# ML estimates (not calculations)

ML-DFT (r2SCAN) run on amorphous B67Zr17Al16 oxide (remark: a learned potential made the glass) finished: dielectric constant κ (static) = 6.59